# Machine-learning estimates for possibly hypothetical materials (not simulated directly)

Formula & Space group & Case & Functional & Total energy change on exchanging the positions of two nearby atoms [eV] \\
\hline
orthorhombic Sc6P3Se2Te & No. 44 & paired Te-on-Se and Se-on-Te antisites, charge: 0 & ML-DFT-r2SCAN & -0.11 \\
orthorhombic K5(AsO4)F2 & No. 38 & paired F-on-K and K-on-F antisites, charge: 0 & ML-DFT-r2SCAN & 2.91 \\
orthorhombic nickel disulfide & No. 68 & paired Ni-on-S and S-on-Ni antisites, charge: 0 & ML-DFT-r2SCAN & 3.98 \\
monoclinic AlSnTaO6 & No. 3 & paired Sn-on-Al and Al-on-Sn antisites, charge: 0 & ML-DFT-r2SCAN & 0.46 \\
orthorhombic La8Au2Al & No. 44 & paired Au-on-Al and Al-on-Au antisites, charge: 0 & ML-DFT-r2SCAN & -0.01 \\
monoclinic silver indium sulfide & No. 8 & paired Ag-on-In and In-on-Ag antisites, charge: 0 & ML-DFT-r2SCAN & 0.75 \\
tetragonal Cd3Sb6S4O8 & No. 99 & paired Cd-on-Sb and Sb-on-Cd antisites, charge: 0 & ML-r²SCAN+rVV10 & 0.75 \\
orthorhombic Y2Co5Ni5 & No. 47 & paired Ni-on-Co and Co-on-Ni antisites, charge: 0 & ML-DFT-r2SCAN & -0.05 \\
monoclinic Zr3Ga4 & No. 12 & paired Zr-on-Ga and Ga-on-Zr antisites, charge: 0 & ML-DFT-r2SCAN & 2.46 \\
PdAu8 & I4/mmm & Pd and Au on each other's sites, charge: 0 & ML-DFT-r2SCAN & 0.17 \\
LaIrCuGa5 & Imm2 & Ir and Cu on each other's sites, charge: 0 & ML-DFT-r2SCAN & 0.30 \\
ErPt2Mn2 & P4/nmm & Pt and Mn on each other's sites, charge: 0 & ML-DFT-r2SCAN & 1.08 \\
cubic Ni2MgGe & No. 225 & paired Ge-on-Mg and Mg-on-Ge antisites, charge: 0 & ML-DFT-r2SCAN & 0.51 \\
monoclinic Al4GeAs6S22 & No. 12 & paired As-on-S and S-on-As antisites, charge: 0 & ML-r²SCAN+rVV10 & 2.14 \\
tetragonal SrCo2Ge2 & No. 139 & paired Co-on-Ge and Ge-on-Co antisites, charge: 0 & ML-DFT-r2SCAN & 2.58 \\
orthorhombic RhPdPt4 & No. 70 & paired Rh-on-Pd and Pd-on-Rh antisites, charge: 0 & ML-DFT-r2SCAN & -0.02 \\
LaYSc3 & Pna21 & La and Sc on each other's sites, charge: 0 & ML-DFT-r2SCAN & 0.26 \\
cubic Ta3Bi & No. 223 & paired Ta-on-Bi and Bi-on-Ta antisites, charge: 0 & ML-DFT-r2SCAN & 1.84 \\
hexagonal yttrium heptatantalate & No. 188 & paired Y-on-Ta and Ta-on-Y antisites, charge: 0 & ML-DFT-r2SCAN & 2.20 \\
monoclinic Na2HfSe3 & No. 12 & paired Na-on-Hf and Hf-on-Na antisites, charge: 0 & ML-r²SCAN+rVV10 & 1.13 \\
hexagonal Nb3Cu4Ge2 & No. 189 & paired Cu-on-Ge and Ge-on-Cu antisites, charge: 0 & ML-DFT-r2SCAN & 1.00 \\
orthorhombic zirconium monogermanide & No. 62 & paired Ge-on-Zr and Zr-on-Ge antisites, charge: 0 & ML-DFT-r2SCAN & 5.10 \\
orthorhombic Y2MoO6 & No. 19 & paired Mo-on-Y and Y-on-Mo antisites, charge: 0 & ML-DFT-r2SCAN & 2.45 \\
orthorhombic titanium monosilicide & No. 63 & paired Si-on-Ti and Ti-on-Si antisites, charge: 0 & ML-DFT-r2SCAN & 4.79 \\
hexagonal InRu & No. 193 & paired In-on-Ru and Ru-on-In antisites, charge: 0 & ML-DFT-r2SCAN & 1.70 \\
triclinic C14H13N5SZn & No. 2 & paired N-on-S and S-on-N antisites, charge: 0 & ML-r²SCAN+rVV10 & 1.25 \\
tetragonal neptunium monosulfide & No. 129 & paired S-on-Np and Np-on-S antisites, charge: 0 & ML-DFT-r2SCAN & 6.66 \\
Lu2ZnPtO6 & P21/c & Pt and Zn on each other's sites, charge: 0 & ML-DFT-r2SCAN & 1.54 \\
AsSi2 & Fm-3m & As and Si on each other's sites, charge: 0 & ML-DFT-r2SCAN & 0.67 \\
orthorhombic CoNiGe & No. 62 & paired Ge-on-Ni and Ni-on-Ge antisites, charge: 0 & ML-DFT-r2SCAN & 1.73 \\
tetragonal Ba5Pb3 & No. 140 & paired Pb-on-Ba and Ba-on-Pb antisites, charge: 0 & ML-DFT-r2SCAN & 2.44 \\
orthorhombic Sr3In7SnAu & No. 65 & paired Sn-on-In and In-on-Sn antisites, charge: 0 & ML-DFT-r2SCAN & 0.01 \\